Compound & Space group & Functional & Result \\
\hline
Li2ZnSi & P-43m & ML-r²SCAN, quasi-harmonic to first order & αV/3 at 300 K (r2SCAN) 24.6 10⁻⁶/K \\
Y7Ti2InGaCu5Pd2 & P-4m2 & ML-r2SCAN & plasma frequency ωp 2.43 eV \\